Estimates, from a fitted model

Columns: ML-estimated band gap energy [electronvolts]; ML-estimated modulus of elasticity [GPa]; ML-estimated high-frequency dielectric constant; ML-estimated thermal conductivity [W/(m K)]
Cu0.7929Rb0.0881Ga5.544Se7.575 is 1.9 57 6.7 1.98
La3ZnGa0.08Al0.92S7 (P63) is 3.1 77 5.6 1.08
Ga3AsP2 is 2.1 129 10 25.6
Ga0.32Sb1.68Se0.15 is 0.48 57 21 1.10
La5As0.5P1.5S9Cl3 is 3.1 59 5.3 1.14
TbNd3NbBrO8 is 3.5 141 4.5 1.15
Ba6Ga2GeSe11 is 2.1 48.6 5.6 0.69
CsTa3Br7Cl is 1.3 25.1 4.5 0.81